Estimates from a network trained on simulations for possibly hypothetical materials (not first-principles results)

Task: estimate the ML-HSE06 + spin-orbit coupling result for the Al<sub>0.75</sub>Ga<sub>0.25</sub>P–In<sub>0.6875</sub>Ga<sub>0.3125</sub>P heterointerface on a (110) GaAs substrate (remark: this method failed a lab check).
Answer: barrier height for electrons going from Al<sub>0.75</sub>Ga<sub>0.25</sub>P to In<sub>0.6875</sub>Ga<sub>0.3125</sub>P 0.05 eV

Q: What does ML-HSE06 + spin-orbit coupling give for the GaSb–In<sub>0.875</sub>Al<sub>0.125</sub>As<sub>0.0625</sub>P<sub>0.9375</sub> heterointerface on a (001) InP substrate (remark: this method failed a lab check)?
A: The barrier height for holes going from GaSb to In<sub>0.875</sub>Al<sub>0.125</sub>As<sub>0.0625</sub>P<sub>0.9375</sub> is 1.28 eV.

Q: What does an ML model of a dielectric-dependent hybrid + spin-orbit coupling give for BaSnO3/PbTiO3 on La0.5Y0.5AlO3(001) (remark: this method failed a lab check)?
A: The barrier height for electrons going from BaSnO<sub>3</sub> to PbTiO<sub>3</sub> is 0.27 eV.

Task: estimate the ML-r²SCAN+rVV10 result for amorphous C<sub>55</sub>Cu<sub>14</sub>Al<sub>21</sub>H<sub>10</sub> (ρ = 2.370 g/cm³) (remark: a learned potential made the glass).
Answer: Young's modulus 193 GPa

Task: estimate the ML-r²SCAN with HSE06 band edges result for Mo<sub>2</sub>B in contact with O-terminated diamond(001) (remark: this method failed a lab check).
Answer: n-SBH 2.95 eV

Task: estimate the ML-r²SCAN+rVV10 with HSE06 band edges result for the BaSrTi<sub>2</sub>O<sub>6</sub>(110) [perovskite (100)]/ZnAl<sub>2</sub>Te<sub>4</sub>(100) heterointerface.
Answer: barrier height for holes going from BaSrTi<sub>2</sub>O<sub>6</sub> to ZnAl<sub>2</sub>Te<sub>4</sub> -0.14 eV

Q: What does ML-r²SCAN, quasi-harmonic to first order give for C<sub>2</sub>TaTi (No. 131)?
A: The r2SCAN-calculated average linear thermal expansivity at T = 300 K is 5.7 10⁻⁶/K.

Task: estimate the ML-r²SCAN+rVV10 result for the ZnTe(110)/BaO<sub>2</sub>(001) interface (remark: this method failed a lab check).
Answer: work of separation 0.26 J/m2

Q: What does ML-r²SCANh give for MgCdTe2 (I-42d)?
A: The static dielectric constant is 8.4.

Task: estimate the ML model of a dielectric-dependent hybrid + spin-orbit coupling result for the K<sub>0.5</sub>Ag<sub>0.5</sub>Ta<sub>0.5</sub>Nb<sub>0.5</sub>O<sub>3</sub>–KTaO<sub>3</sub> heterointerface on a (001) SrTiO<sub>3</sub> substrate (remark: this method failed a lab check).
Answer: barrier height for holes going from K<sub>0.5</sub>Ag<sub>0.5</sub>Ta<sub>0.5</sub>Nb<sub>0.5</sub>O<sub>3</sub> to KTaO<sub>3</sub> 0.59 eV

Task: estimate the ML-r2SCAN result for RhPb in contact with 6H-SiC(0001).
Answer: interfacial energy σ 0.89 J/m2

Task: estimate the ML-HSE06 result for GaLi<sub>2</sub>S<sub>4</sub>Sc (No. 10).
Answer: estimated band gap 1.63 eV